Estimates, from a fitted model

ML-estimated C_44 [GPa]:
Ga0.05Si0.95 58
ZnGa3Cu3 [Ia-3d] 42.0
C0.3B0.7 [Fd-3m] 190
Fe0.7Lu0.3 63
PbMg0.68Nb0.32O3 63
Mg0.41Fe0.59O 81
EuCo10Ge8 78
AlAu2 45.8
FeCo0.5Ni0.5As 55
Sr5Ta3O12F 49.9
Sm0.8Gd0.2 21.9
Fe0.91Au0.09 104
TmNi2GeB2 71
Ge2Pd 28.3
Co0.43Mn0.57 110
VGaGeO6 52